Rough figures, taken from calculations and perturbed at random.

Using approximate DFT-r2SCAN, we find that the upper bound on the 3D migration barrier for diffusion of interstitial hydrogen in hexagonal BN (P6_3/mmc, hexagonal, +1 charge state) is 3.34 eV.
With the approximate DFT-r2SCAN functional, the upper bound on the migration barrier in the (2 0 -1) plane for Pt migration by the interstitial mechanism in Ga2O3 (C2/m, β-phase, charge +2) works out to 1.79 eV.
We consider diffusion of interstitial ruthenium in orthorhombic HfO2 (Pca2_1, polar orthorhombic, +1 charge state, unpaired electrons: 1), for which the approximate DFT-r2SCAN upper bound on the 3D migration barrier is about 4.1 eV.
With the approximate DFT-r2SCAN functional, the upper bound on the 3D migration barrier for diffusion of interstitial phosphorus in tetragonal GeO2 (P4_2/mnm, rutile, +5 charge state) (remark: r2SCAN's barrier changed by +0.40 eV from the smaller supercell to the larger, so it may not be converged in the cell's size) works out to about 2.28 eV.
Approximate DFT-r2SCAN upper bound on the 3D migration barrier for diffusion of interstitial zirconium in trigonal GeO2 (P3_121, α-quartz, +2 charge state) (remark: At the highest saddle the closed shell isn't the lowest electronic state): about 2.4 eV.
The upper bound on the migration barrier in the (1 0 0) plane that approximate DFT-r2SCAN assigns to vacancy-assisted diffusion of substitutional tantalum on zirconium sites in monoclinic ZrO2 (P2_1/c, monoclinic, -3 charge state) is 3.3 eV.
At the approximate DFT-r2SCAN level, the upper bound on the 3D migration barrier for diffusion of interstitial antimony in tetragonal SnO (P4/nmm, tetragonal, -1 charge state) is about 1.5 eV.
For vacancy-assisted diffusion of substitutional sulfur on oxygen sites in orthorhombic HfO2 (Pca2_1, polar orthorhombic, neutral) (remark: At the highest saddle the closed shell isn't the lowest electronic state), the upper bound on the 3D migration barrier expected from approximate DFT-r2SCAN is about 2.9 eV.
Approximate DFT-r2SCAN puts the upper bound on the 3D migration barrier for diffusion of interstitial oxygen in orthorhombic TiSi2 (Fddd, C54) at 0.06 eV.
Applied to diffusion of interstitial oxygen in hexagonal MoS2 (P6_3/mmc, bulk 2H, neutral), approximate DFT-r2SCAN gives the upper bound on the 3D migration barrier as about 3.2 eV.
The upper bound on the 3D migration barrier obtained with approximate DFT-r2SCAN for B migration by the interstitial mechanism in Si3N4 (P63/m, β-phase, charge +1) is about 2.0 eV.
Turning to vacancy-assisted diffusion of substitutional tantalum on titanium sites in tetragonal TiO2 (I4_1/amd, anatase, -3 charge state) (remark: The r2SCAN search in 96 sites also met a path whose top is at only about 2.3 eV), the approximate DFT-r2SCAN upper bound on the 3D migration barrier amounts to about 3.44 eV.
The table lists the approximate DFT-r2SCAN upper bound on the 3D migration barrier for diffusion of interstitial vanadium in tetragonal GeO2 (P4_2/mnm, rutile, +2 charge state, unpaired electrons: 3) as 1.73 eV.
The short answer is that the approximate DFT-r2SCAN upper bound on the 3D migration barrier for diffusion of interstitial hydrogen in tetragonal TiO2 (I4_1/amd, anatase, +1 charge state) is 1.02 eV.
For Pt migration by the interstitial mechanism in SiO2 (P3221, α-quartz, charge +2), approximate DFT-r2SCAN gives the upper bound on the 3D migration barrier as about 2.43 eV.
The approximate DFT-r2SCAN number for the upper bound on the 3D migration barrier of diffusion of interstitial zinc in tetragonal InGaAs2 (P-4m2, ordered zinc-blende, +2 charge state) is about 0.6 eV.
